Approximate values from a learned model for real and hypothetical materials (not calculations).

compound, space group, theory, transport spin polarization Pt [%]
V6AgZn, #200, ML-DFT (r2SCAN), -5
MnPt15Ti4, P4/mmm, ML-DFT (r2SCAN), 8
Mn2NiTa, P3m1, ML-DFT (r2SCAN), 13
Fe5Zn, Cmmm, ML-DFT (r2SCAN), 68
ScNi15Y4, #123, ML-DFT (r2SCAN), 10
HfZrGaIr, #216, ML-DFT (r2SCAN), 18
LaCu, #62, ML-DFT (r2SCAN), -3
LiV5Se8, #12, ML-DFT (r2SCAN), 100
Ni2SnTe3, #11, ML-r2SCAN+rVV10, 17
PdZn3Cu2, #164, ML-DFT (r2SCAN), 22
Ti2Ir3, #139, ML-DFT (r2SCAN), 12
UTi2P2, #127, ML-DFT (r2SCAN), -25
TiNi5Pt2, Pbam, ML-DFT (r2SCAN), 18
Cu3Ga10, #42, ML-DFT (r2SCAN), 17
Ga4Fe2Pd3Rh9, P2/m, ML-DFT (r2SCAN), 47
Mo3GaPt3, #63, ML-DFT (r2SCAN), 6
Sc8VSn2, #71, ML-DFT (r2SCAN), 2
V12Ge3Al, #47, ML-DFT (r2SCAN), -14
PdNi2Cu, #123, ML-DFT (r2SCAN), 36
TiRhIrPd, #216, ML-DFT (r2SCAN), 0
MnAu2Zn2, #12, ML-DFT (r2SCAN), 41
RhCo2Si5, #15, ML-DFT (r2SCAN), 16
Y5Ni2Ge, #140, ML-DFT (r2SCAN), -2
Rh6FeTe2, P-62m, ML-DFT (r2SCAN), 27
Sc2AgCu3, #25, ML-DFT (r2SCAN), -6
Co2PdNi6, #12, ML-DFT (r2SCAN), 63
CaLa2Zn2CuGe4Rh3, #65, ML-DFT (r2SCAN), 11
Fe3CoAu4, #51, ML-DFT (r2SCAN), 71
pentavanadium octasulfide, #12, ML-DFT (r2SCAN), 91
YMg3Ni7Ag, #12, ML-DFT (r2SCAN), 29
ZnCr4Fe2CuSn8, R3, ML-DFT (r2SCAN), 24
Y2FeNbSn4, #38, ML-DFT (r2SCAN), 13